Estimated by a model fitted to DFT

Calculations on Pm-3m LaPd3(111) on 4H SiC(0001)A with surrogate r²SCAN+rVV10 (remark: this method failed a lab check: work of separation) yield an interfacial work of separation of 4.1 J/m².